Estimated by a model fitted to DFT

With estimated r2SCAN+rVV10, we obtain for orthorhombic SrNbO3(010) grown on orthorhombic Ag2SO4(011) (remark: this method failed a lab check: work of separation) an ideal work of separation (W_sep) of 1.72 J m⁻². With estimated r2SCAN+rVV10, we obtain for rhombohedral Sb(0001) grown on tetragonal CoSn2(100) an ideal work of separation (W_sep) of 0.58 J m⁻². Calculations on hcp Er(10-10) grown on tetragonal Ba2HfS4(001) with estimated r2SCAN+rVV10 (remark: this method failed a lab check: work of separation) yield an ideal work of separation (W_sep) of 1.19 J m⁻². With estimated r2SCAN+rVV10, we obtain for bcc V(110) grown on L12 NbIr3(100) an ideal work of separation (W_sep) of 6.29 J m⁻².